Surrogate-model predictions

ML-r²SCAN+rVV10 predicts that I4/mmm WSi2(101) on F-43m GaSb(110) (remark: this method failed a lab check: work of separation) has an ideal work of separation of 1.4 J/m². ML-r²SCAN+rVV10 predicts that the tetragonal Ga$_2$AsP(100) [zincblende (110)]/tetragonal CuGaSe$_2$(110) interface has an ideal work of separation of 1.6 J/m². ML-r²SCAN+rVV10 predicts that Sr(111) deposited on LaPO$_4$(001) (monazite type) (remark: this method failed a lab check: a work of adhesion's change between two substrates) has an ideal work of separation of 0.9 J/m². ML-r²SCAN+rVV10 gives P21/c Co2Al9(101) on P63/mmc MoTe2(0001) (remark: this method failed a lab check: work of separation) an ideal work of separation of 1 J/m². ML-r²SCAN+rVV10 predicts that Al(111) deposited on Hf-terminated SrHfO$_3$(010) (orthorhombic perovskite type) (remark: this method failed a lab check: a work of adhesion's change between two substrates) has an ideal work of separation of 1.2 J/m². ML-r²SCAN+rVV10 gives Fm-3m Pd(100) on P6/mmm FeSn(10-10) an ideal work of separation of 3.5 J/m². ML-r²SCAN+rVV10 gives Cu(111) deposited on ZnF$_2$(100) (rutile type) (remark: this method has passed no lab check, and failed one on pairs that react) an ideal work of separation of 0.5 J/m². ML-r²SCAN+rVV10 gives the tetragonal VNi$_3$(001)/tetragonal Co$_2$B(110) interface an ideal work of separation of 5.5 J/m².